Learned estimates of DFT results for materials that may not exist (not first-principles results)

ML-r²SCAN+rVV10 with HSE06 band edges run on I4/mcm Mo2B(001) on Fm-3m K2Se(111) (remark: this method failed a lab check) finished: electron barrier height = 0.1 eV
ML-r²SCAN+rVV10 with HSE06 band edges run on P42/mnm RuO2(101) on R-3 MgTiO3(0001) (remark: this method failed a lab check) finished: electron barrier height = 3.0 eV
ML-r²SCAN run on monoclinic NiSb2S4 in C2/m, Vac_{S}^0 center, S-rich limit finished: defect formation enthalpy ΔH_f = 1.6 eV
ML-PBEsol+SOC run on triclinic Ta5H3 in P1 finished: room-temperature resistivity = 36 μΩ·cm